Calculated results with some random noise added

{"compound": "SiGe, ordered as zinc blende (the real alloy is random)", "system": "nearest-neighbor pair of an extra, interstitial fluorine atom and boron in place of one silicon atom", "method": "approximate HSE06", "remark": "B_Si–F_i(0) can rearrange into a lower defect; B_Si–F_i can rearrange into a lower defect", "(0/-2) level measured from the valence band maximum [eV]": 0.97}